Output of a DFT surrogate for materials that may not exist (not calculations):

We ran ML-r2SCAN+rVV10 on Sr15Si2Te14S3 (P-1) and found that its hole effective mass m_h* is 5.4 m₀.
We ran ML-DD-RSH-CAM with spin-orbit coupling on Fr3Cs2Cr25Se40 (P-1, No. 2) and found that its estimated E_g is 0.94 eV.
We ran ML-DFT (r2SCAN) on MnHfSiO5 (C2/c) and found that its hole effective mass m_h* is 7.8 m₀.
We ran ML-r2SCAN+rVV10 with HSE06 band edges on a Na2S(110)/Sr2NBr(10-14) heterostructure and found that its VBO (Na2S relative to Sr2NBr) is -1.44 eV.
We ran ML-DFT (r2SCAN) on CaBr2 (Pbca) and found that its ΔE_f is -2.32 eV atom⁻¹.
We ran ML-DFT (r2SCAN) on Sc3Fe3N (Fd-3m, No. 227) and found that its intraband plasma frequency is 1.54 eV.
We ran ML-r2SCAN, from the Fermi surface on Sc2Rh3Ga (P-3m1) and found that its ⟨ω_p⟩ is 2.05 eV.
When a Lu2ZnO4(310) slab (Fd-3m, No. 227) is calculated with ML-DFT (r2SCAN), the ionization energy is 4.90 eV.
When a MnPt(001) contact to LiAlSi(110) is calculated with ML-r2SCAN+rVV10 with HSE06 band edges (remark: this method failed a lab check), the electron barrier height is 0.15 eV.
When Zr2OSe (R3m) is calculated with ML-DFT (r2SCAN), the ΔE_f is -2.04 eV atom⁻¹.
When CuPd(110) on B-ended NbB2(0001) (aluminium diboride structure) is calculated with ML-r2SCAN+rVV10 (remark: this method failed a lab check), the interface separation energy is 3.72 J m⁻².
When amorphous In51W25Fe13Al11 oxide is calculated with ML-r2SCAN+rVV10 (remark: a learned potential made the glass), the formation energy E_f is -2.13 eV atom⁻¹.